Surrogate-model predictions

NiAl(110)/CaZrO3(001) by ML-predicted r2SCAN+rVV10 (remark: this method failed a lab check: a work of adhesion's change between two substrates) → separation work 1.35 J/m2
orthorhombic FeAl3Si2(001) grown on cubic NbO(110) by ML-predicted r2SCAN+rVV10 → ideal work of separation (W_sep) 2.62 J/m2